Machine-learning estimates, not calculations

orthorhombic hafnium(IV) oxide (Pca2₁, #29), nitrogen-for-oxygen substitution adjacent to an interstitial nitrogen atom (N(O)–Nᵢ) / ML-predicted HSE06 (remark: shallow levels aren't counted) / (+2/+1) CTL below the CBM 3.89 eV
aluminium nitride, oxygen-for-nitrogen substitution adjacent to an interstitial chlorine atom (O(N)–Clᵢ) / surrogate HSE06 (remark: shallow levels aren't counted) / (+2/+1) CTL above the VBM 2.11 eV
α-quartz silicon(IV) oxide (P3₂21, #154), interstitial sodium atom adjacent to the oxygen self-interstitial (Naᵢ–Oᵢ) / ML-HSE06 / E_bind ((Naᵢ–Oᵢ)⁰ from Naᵢ⁺¹ + Oᵢ⁻¹, > 0 is attractive) 1.59 eV
MgO (Fm-3m), Nb on Mg's site next to Sc on Mg's site / ML-estimated HSE06 / E_bind ((Nb(Mg)–Sc(Mg))⁺² from Nb(Mg)⁺¹ + Sc(Mg)⁺¹, > 0 is attractive) -0.29 eV